Values estimated by a neural network (not calculations).

[ML-DFT-r2SCAN] Sr2Ac2SbPO12 in #4, at 300 K: isotopically pure lattice thermal conductivity = 1.1 W/(m K)